These calculated values have been blurred a little, so none is exact.

In the case of the GaP/Si(001) heterojunction with Li incorporated interstitially at the interface (0.84×10¹⁴ atoms/cm²), the segregation energy relative to bulk silicon from approximate r2SCAN meta-GGA is about 0.05 eV.
For the CBO (Ba0.5Pb0.5Zr0.75Ti0.25O3 − KNbO3) for the KNbO3–Ba0.5Pb0.5Zr0.75Ti0.25O3 heterointerface, (001) orientation, at the in-plane lattice constant of KNbO3 (remark: this method failed a lab check: barrier for electrons), the approximate dielectric-dependent hybrid + SOC value is 1.3 eV.
Our approximate HSE06 hybrid DFT estimate of the ε(2+/0) − Ev for the (H_i + Se_As) complex in As1 Ga1 is about 0.04 eV.
With exchange and correlation described by approximate r2SCAN meta-GGA, the shift in band alignment of Si0.5Ge0.5 with respect to germanium for O as an interstitial at the interface of Si0.5Ge0.5 on Ge(001) (0.78×10¹⁴ per cm²) (remark: the alloy is an ordered stand-in) is about 0.03 eV.
